About these data: all values are estimated by a machine-learned model of the named method and are neither calculated nor measured. Some random noise has been added.

Density functional theory with surrogate HSE06 puts the total association energy (energy released when the vacancy and all dopants come together, all species neutral) for a vacancy decorated with three P and one Te on adjacent substitutional sites in Ge at 6.49 eV.
Density functional theory with surrogate HSE06 puts the interstitial detachment energy (cost of moving the added interstitial far from the cluster, all species neutral) for a vacancy decorated with two B on adjacent substitutional sites in germanium with interstitial N attached at 3.8 eV.
Q: What is the surrogate HSE06 defect-defect binding energy for H at an interstitial site and Zn occupying one Si site in adjacent positions in the SiGe (F-43m) lattice (remark: all defects neutral)? A: 1.90 eV.
The predicted neutral complex binding energy for the nearest-neighbour configuration of the S interstitial and an interstitial B atom in silicon, using surrogate HSE06, is 1.9 eV.
Here the incremental interstitial binding energy for the defect in Ge made by adding interstitial Mn to a vacant site bordered by two Ga in substitutional positions (remark: all defects neutral) is given by surrogate HSE06 as 3.2 eV.
Note on a vacant site bordered by one Mg and three S in substitutional positions in silicon: total binding energy (energy released on assembling the neutral cluster from isolated neutral defects) with surrogate HSE06 is 9.5 eV.
Surrogate HSE06 puts the trapping energy (energy released when the neutral cluster binds one more neutral interstitial) for a vacancy whose nearest neighbours include one As in germanium with a single Al interstitial attached at 4.8 eV.
The surrogate HSE06 value of the binding energy (neutral pair relative to its separate neutral parts, positive if bound) for the nearest-neighbour configuration of a single Nb interstitial and the Sc_Ge substitutional defect in SiGe, ordered as zinc blende (the real alloy is random) is 1.72 eV.
